orthorhombic F₂NP in Cmc2₁, substitutional O on the N site (O_{N}) by ML-HSE06 hybrid DFT (remark: further charges may be stable) => donor level (+1/0) above Ev 3.79 eV
tetragonal Cu₂S, Li at an interstitial site (Liᵢ) by ML-HSE06 hybrid DFT (remark: further charges may be stable) => donor level (+1/0) above Ev 1.74 eV
cubic BeLa₂S₄ in Fd3̄m, substitutional Co on the S site (Co_{S}) by ML-HSE06 hybrid DFT (remark: further charges may be stable) => donor level (+1/0) above Ev 1.47 eV
RbNaMgO2 in C2/c, interstitial O by ML-HSE06 hybrid DFT (remark: further charges may be stable) => donor level (+1/0) above Ev 0.43 eV
orthorhombic Mo₃O₁₂Sc₂ in Pbcn, H at an interstitial site (Hᵢ) by ML-r²SCAN with HSE06 band edges (remark: further charges may be stable) => donor level (+1/0) above Ev 4.09 eV
tetragonal GeSe₂ in I4̄2d, substitutional Br on the Se site (Br_{Se}) by ML-HSE06 hybrid DFT (remark: further charges may be stable) => donor level (+1/0) above Ev 1.40 eV
monoclinic SeTe₂Zn₃ in Cc, Te self-interstitial (Teᵢ) by ML-r²SCAN with HSE06 band edges (remark: further charges may be stable) => donor level (+1/0) above Ev 0.44 eV
LuNbO4 in I41/a, Cl on O's site by ML-HSE06 hybrid DFT (remark: further charges may be stable) => donor level (+1/0) above Ev 3.86 eV
cubic ordered In₀.₂₅Al₀.₇₅Sb in P4̄3m, Sb-on-In antisite defect (Sb_{In}) by ML-HSE06 hybrid DFT (remark: further charges may be stable) => donor level (+1/0) above Ev 0.92 eV
MgGeP2 in I-42d, Ge on Mg's site by ML-r²SCAN with HSE06 band edges (remark: further charges may be stable) => donor level (+1/0) above Ev 1.32 eV
monoclinic Ga₆La₄O₁₅ in Cm, O-site vacancy (V_{O}) by ML-r²SCAN with HSE06 band edges (remark: further charges may be stable) => donor level (+1/0) above Ev 2.93 eV
monoclinic As₂S₃ in P2₁/c, substitutional Cl on the S site (Cl_{S}) by ML-DD-RSH-CAM (remark: further charges may be stable) => donor level (+1/0) above Ev 1.71 eV
tetragonal O₄SrW in I4₁/a, substitutional Ho on the Sr site (Ho_{Sr}) by ML-HSE06 hybrid DFT (remark: further charges may be stable; 4f levels left out) => donor level (+1/0) above Ev 4.98 eV
Rb2PtCl6 in Fm-3m, Sr on Rb's site by ML-r²SCAN+rVV10 with HSE06 band edges (remark: further charges may be stable) => donor level (+1/0) above Ev 2.15 eV
monoclinic Be₃SSe₂ in Cc, S-on-Be antisite defect (S_{Be}) by ML-DD-RSH-CAM (remark: further charges may be stable) => donor level (+1/0) above Ev 1.02 eV
monoclinic ordered AgAlSe1.5S0.5 in C2, Ce on the Ag site by ML-HSE06 hybrid DFT (remark: further charges may be stable) => donor level (+1/0) above Ev 2.29 eV